Ba3 Ca1 Ge1 N4 (space group P1) by ML-DFT-HSE06 => predicted bandgap 2.06 eV
GdMnPb (space group P63/mmc) by ML-DFT-HSE06 => predicted bandgap 0.00 eV
Ge1 Na1 Se4 Tl1 (space group P212121) by ML-DFT-HSE06 => predicted bandgap 1.75 eV
As4 Be1 Ge2 Zn1 (space group I-4) by ML-DD-r2SCANH with spin-orbit coupling => predicted bandgap 1.21 eV
Li1 O12 Ta3 V2 (space group P21/c) by ML-DFT-HSE06 => predicted bandgap 2.71 eV
P13H15AtO3 (space group P21) by ML-DFT-HSE06 => predicted bandgap 2.94 eV
As3 La1 O9 (space group Cmcm) by ML-DFT-HSE06 => predicted bandgap 3.56 eV
Cu1 In2 Te4 (space group C2/m) by ML-DFT-HSE06 => predicted bandgap 0.00 eV
Ta2CrH2 (space group I4cm) by ML-DFT-HSE06 => predicted bandgap 0.00 eV
Ca8Ge8PdPt7O40 (space group Cm) by ML-DFT-HSE06 => predicted bandgap 2.83 eV
Ge1 In2 Se4 (space group C2/m) by ML-DFT-HSE06 => predicted bandgap 0.54 eV
O5 Sc1 Sr2 (space group P21/c) by ML-DFT-HSE06 => predicted bandgap 4.29 eV